This document contains no calculations or measurements, only machine-learned estimates of what each named method would give. Some random noise has been added.

In estimated r2SCAN+rVV10, the relaxed film-substrate work of separation associated with La(111) deposited over 5.9e14 C atoms per square centimetre on VB(101) (CrB structure) (remark: this method has passed no lab check, and failed one on pairs that react) is 2.9 J m-2.
Estimated r2SCAN+rVV10 relaxed separation work (lower of the values for leaving the impurity on the film or on the substrate) for a layer of Cu(111) on a substrate of Ga2O3(100) (β-gallia structure) with Si at an areal density of 7.6 nm^-2 sandwiched between them (remark: this method failed a lab check: a work of adhesion's change between two substrates): 0.9 J m-2.
The binding energy Eb (> 0 is attractive) for neutral pair from neutral constituents obtained with estimated HSE06 for a Cl–Cr defect pair (Cl_Ge–Crᵢ) in diamond-cubic germanium (Fd3̄m, No. 227) is about 1.95 eV.
For a complex of a substitutional Pd impurity at the Si site and a substitutional Ta impurity at the Si site in zinc blende SiGe (ordered alloy structure), we find the estimated HSE06 association energy for neutral defects (energy released on pairing) to be 2.23 eV.
Next is an overlayer of Ag(111) on Ta-terminated TaN(0001) (ε-TaN structure) with C at 1/2 monolayer coverage at the buried interface (remark: this method has passed no lab check, and failed one on pairs that react), where estimated r2SCAN+rVV10 puts the relaxed interfacial work of separation at about 2.3 J m-2.
Based on estimated r²SCAN, the best-site segregation energy (interface minus semiconductor interior) for one Ta atom in an interstitial position in the interfacial region of Ga/SiGe(110) (remark: an idealized interface) is estimated at about -3.3 eV.
